{"compound": "Nb2O3(CO3)2", "space_group": "C2/m", "method": "ML-DFT-HSE06", "estimated bandgap [eV]": 3.86}
{"compound": "Ba3Sm2O6", "space_group": "I4/mmm", "method": "ML-HSE06, on the structure from r2SCANh", "ε∞ (HSE06)": 3.68}
{"compound": "Ba(BrO2)2", "space_group": "P6_3", "method": "ML-r2SCAN+rVV10", "hole effective mass mh* [m0]": 5.1}
{"compound": "ScRh2Cd", "space_group": "Fm-3m", "system": "(331)-oriented surface", "method": "ML-DFT-r2SCAN", "surface energy σ [J/m2]": 1.80}